Estimates, from a fitted model

# ML-estimated shear modulus [GPa]; ML-estimated room-temperature thermal conductivity [W/(cm K)]; ML-estimated Young modulus [GPa]
TaNbCr2Se8 = 28.4 0.0235 69
AuGe4 = 24.6 0.187 68
SmYO3 = 73 0.0253 186
Cd2O5S = 25.0 0.0243 66
Mg3N = 33.8 0.402 85
Ca0.69Sr0.31ZnO2 = 49.4 0.0268 126
calcium diboride = 92 0.53 210
Sn2MgTb = 32.5 0.247 81
cubic Zr2Er2O7 [#227] = 92 0.0188 233
Si0.6Ge0.4B0.015C1.017 = 176 1.01 401
MnBaSi3Ge4 = 44.2 0.060 107
Pd0.55Ir0.45 = 113 0.84 297
K4Cd2IrO6 = 22.8 0.0179 63
Ti2AlC0.14N0.86 = 118 0.278 283
SrFe3 = 30.0 0.105 78
Al2Ni3Ge3O12 = 95 0.053 242